Machine-learning estimates for known or invented materials

Crystal & Space group & Method & Estimated band gap [eV] \\
\hline
NaLi$_2$PS$_4$ & No. 121 & ML-HSE & 3.62 \\
GaTi$_6$Sn & No. 187 & ML-HSE & 0.00 \\
CaCr$_2$Se$_4$ & No. 62 & ML-HSE & 1.15 \\
AgSrVO$_4$ & No. 43 & ML-HSE & 3.88 \\
Ca$_5$Ag$_2$F$_{12}$ & No. 12 & ML-HSE & 4.63 \\
PdLuTeS & No. 156 & ML-DD-r²SCANH with spin-orbit coupling & 0.56 \\
Mg5Te7 & P-1 & ML-HSE & 1.42 \\
NaMg2InTe4 & I-42m & ML-DD-RSH-CAM with spin-orbit coupling & 2.93 \\